Predictions of a model fitted to DFT for known or invented materials (not simulated directly).

ML-r2SCAN+rVV10 run on potassium platinum selenide (K₂Pt₃Se₄) [Fmmm] finished: mean sound speed = 1.3 km s⁻¹
ML-DFT-r2SCAN run on intermetallic CoAu₃Cu [C2/m] finished: magnetization = 0.07 T
ML-DFT-r2SCAN run on lanthanum rhodium magnesium phosphide (La₂Rh₃MgP₄) [P4̄m2] finished: interband contribution to ε2 at 1.5 eV = 13
ML-DFT-r2SCAN run on Ca₂Zn₅Ni₅RuSe [Pmmm] finished: real part ε1 of the complex permittivity for 633 nm light = -6
ML-DFT-r2SCAN run on hafnium zinc carbide (Hf₄ZnC₂) [Cmcm] finished: absorption cross section per unit volume of a small sphere in water from 400 to 700 nm = 16 μm²/μm³
ML-DFT-r2SCAN run on TiTaNi14 [P4/mmm] finished: imaginary part of the dielectric function at 633 nm = 31
ML-DFT-r2SCAN run on barium niobium oxide (BaNb₂O₆) [Fddd], temperature: 300 K finished: τ_median of heat-conducting phonons = 3.4 ps
ML-DFT-r2SCAN run on intermetallic Sc₂Ni₂Al [Immm] finished: product of resistivity and mean free path = 13 ×10⁻¹⁶ Ω m²